Machine-learning estimates, not calculations

[ML-r2SCAN+rVV10] Fm-3m Pt(111) on F-43m LuNiSb(110) (remark: this method failed a lab check: work of separation): work of interfacial separation = 3.58 J m-2
[ML-r2SCAN+rVV10] Pnma Ir2Si(010) on Pm-3m LaMg(100): work of interfacial separation = 3.63 J m-2
[ML-r2SCAN+rVV10] Na3P(0001) [P6_3/mmc] on MoS2(0001) [P6_3/mmc]: work of interfacial separation = 0.51 J m-2
[ML-r2SCAN+rVV10] RuAl(110) [Pm-3m] on CoPt(101) [P4/mmm]: work of interfacial separation = 3.84 J m-2